Machine-learning estimates, not calculations

- monoclinic gallium oxide, N-Na pair (N_O–Na_i): estimated HSE06 Eb for neutral pair from neutral constituents (> 0 is attractive) 2.24 eV
- bixbyite indium oxide (Ia-3), P-P pair (P_In–P_In): estimated HSE06 Eb for (P_In-P_In) (q = +2) from P_In (q = 0) + P_In (q = +2) (> 0 is attractive) 1.45 eV